Estimates from a network trained on simulations for materials that may not exist (not simulated directly).

(112) Mn3Sc6N8 surface in Cmcm; ML-r2SCAN meta-GGA; surface energy 1.67 J m⁻²
amorphous ZnSnGaOx (Zn:Sn:Ga = 50:35:15); ML-r2SCAN+rVV10 (remark: a learned potential made the glass); formation energy -1.71 eV atom⁻¹
amorphous Si44Ti33Sn23 oxide; ML-r2SCAN with HSE06's shift (remark: a learned potential made the glass; this method failed a lab check); estimated E_Tauc 4.34 eV
junction between PbTiO3 and PbTi0.75Ge0.25O3 grown on SrTiO3(001); an ML model of a dielectric-dependent hybrid + spin-orbit coupling (remark: this method failed a lab check); valence band offset E_v(first layer) − E_v(second layer) 0.03 eV